triclinic GeZr3O8(102) slab (No. 2), from the bulk band edges by ML-HSE06 hybrid DFT → ionisation energy 7.8 eV
orthorhombic BaThS3(001) slab (No. 62), from the bulk band edges by ML-r2SCAN meta-GGA → ionisation energy 5.5 eV
SiSe2 (P21/c), (110) surface, from the bulk band edges by ML-r2SCAN+rVV10 → ionisation energy 6.3 eV
triclinic Y2Ti3Mo5O24(001) slab (No. 1), from the bulk band edges by ML-r2SCAN+rVV10 → ionisation energy 8.7 eV
tetragonal ordered Hg0.5Mg0.5Te(112) slab (No. 115), from the bulk band edges by ML-HSE06 hybrid DFT → ionisation energy 5.8 eV
orthorhombic Rb2Co3Te4(010) slab (No. 72), from the bulk band edges by ML-HSE06 hybrid DFT → ionisation energy 4.6 eV
CsPb2Cl5 (I4/mcm), (001) surface, from the bulk band edges by ML-HSE06 hybrid DFT → ionisation energy 5.9 eV
orthorhombic Gd2HfO5(010) slab (No. 62), from the bulk band edges by ML-HSE06 hybrid DFT → ionisation energy 6.3 eV
triclinic ScAsO2S2(010) slab (No. 2), from the bulk band edges by ML-HSE06 hybrid DFT → ionisation energy 7.4 eV
monoclinic Fe2RuI8(10-1) slab (No. 12), from the bulk band edges by ML-r2SCAN+U+rVV10 → ionisation energy 6.0 eV
trigonal KTaTeO6(21-31) slab (No. 163), from the bulk band edges by ML-r2SCAN meta-GGA → ionisation energy 7.4 eV
ScWN3 (R3c), (12-32) surface, from the bulk band edges by ML-r2SCAN meta-GGA → ionisation energy 6.2 eV
monoclinic Bi7ScSb8O32(010) slab (No. 5), from the bulk band edges by ML-HSE06 hybrid DFT → ionisation energy 7.5 eV
CdS (R-3m), (0001) surface, from the bulk band edges by ML-r2SCAN meta-GGA → ionisation energy 6.5 eV
cubic magnesium orthotitanate(110) slab (No. 227), from the bulk band edges by ML-r2SCAN+U → ionisation energy 7.3 eV
Tl2B14TeSe15 (Cm), (010) surface, from the bulk band edges by ML-HSE06 hybrid DFT → ionisation energy 5.5 eV
rhombohedral AgScO2(01-15) slab (No. 166), from the bulk band edges by ML-r2SCAN meta-GGA → ionisation energy 4.8 eV
monoclinic La4N2S3(101) slab (No. 15), from the bulk band edges by ML-HSE06 hybrid DFT → ionisation energy 4.8 eV
tetragonal silver gallium selenide(101) slab (No. 122), from the bulk band edges by ML-r2SCAN+rVV10 → ionisation energy 5.5 eV
orthorhombic NiTi11O24(010) slab (No. 65), from the bulk band edges by ML-r2SCAN meta-GGA → ionisation energy 7.4 eV
rhombohedral Sr2MgTeO6(01-12) slab (No. 166), from the bulk band edges by ML-r2SCAN meta-GGA → ionisation energy 4.9 eV
tetragonal LaGa2O4I(001) slab (No. 123), from the bulk band edges by ML-HSE06 hybrid DFT → ionisation energy 7.1 eV
tetragonal BaP2(100) slab (No. 96), from the bulk band edges by ML-HSE06 hybrid DFT → ionisation energy 3.8 eV
rhombohedral La3TaO7(10-17) slab (No. 166), from the bulk band edges by ML-r2SCAN meta-GGA → ionisation energy 5.9 eV
orthorhombic CuCoF7(112) slab (No. 74), from the bulk band edges by ML-r2SCAN meta-GGA → ionisation energy 9.6 eV
orthorhombic SrCaSi(001) slab (No. 62), from the bulk band edges by ML-HSE06 hybrid DFT → ionisation energy 2.6 eV
La2UO6 (C2/c), (100) surface, from the bulk band edges by ML-HSE06 hybrid DFT → ionisation energy 5.8 eV
monoclinic gallium vanadate(100) slab (No. 12), from the bulk band edges by ML-HSE06 hybrid DFT → ionisation energy 10.3 eV
trigonal Na14Co2O9(2-1-11) slab (No. 147), from the bulk band edges by ML-HSE06 hybrid DFT → ionisation energy 3.1 eV
rhombohedral SbB3O6(10-14) slab (No. 146), from the bulk band edges by ML-r2SCAN+U → ionisation energy 7.6 eV
rhombohedral Mg4NiO6(11-23) slab (No. 167), from the bulk band edges by ML-r2SCAN+U → ionisation energy 6.7 eV
Nb4MoO13 (P1), (100) surface, from the bulk band edges by ML-r2SCAN meta-GGA → ionisation energy 7.4 eV